Properties predicted by machine learning for possibly hypothetical materials (not calculations):

ML-r²SCAN+rVV10 with HSE06 band edges gives I-42d CuInTe2(110) on C2/c BiVO4(010) a valence band step from BiVO4 to CuInTe2 of 2.62 eV. ML-r²SCAN gives CdCuP2O7 (P-1) (at 300 K) a monoisotopic lattice thermal conductivity of 2.59 W m⁻¹ K⁻¹. ML-r²SCAN with HSE06 band edges predicts that Pd_Ge in ZnGeAs2 (#4) (remark: further charges may be stable) has a (0/−1) level relative to the valence band maximum of 0.35 eV. ML-HSE06 with spin-orbit coupling where it matters, over all directions predicts that Al2GeO5 (Pnnm) has an electron effective mass of 0.43 m_0. ML-r²SCAN predicts that GaNi4Ti4 (#12) has a shear modulus of elasticity of 53 GPa. ML-r²SCAN+rVV10 gives V(110) on BeAl2O4(101) (olivine structure) (remark: this method failed a lab check) an ideal work of separation (W_sep) of 2.24 J/m^2. ML-r²SCAN+rVV10 with HSE06 band edges gives Pt(001)/TiO2-terminated BaTiO3(001) (cubic perovskite type) a barrier height ΦBn of 0.52 eV. ML-r²SCAN+rVV10 predicts that SnMgI4 (#12) has a shear modulus of elasticity of 8.7 GPa. ML-r²SCAN gives TeRu9Sn2 (#123) a shear modulus of elasticity of 102 GPa. ML-r²SCAN+U predicts that Ir3Mn2O8 (#173) has a bulk elastic modulus of 145 GPa. ML-r²SCAN gives Rh6NaSi4 (#187) a shear modulus of elasticity of 90 GPa. ML-r²SCAN on a learned potential's paths gives interstitial vanadium diffusion in AlMnV2 (#107) (path: the easiest) a diffusion barrier of 0.45 eV.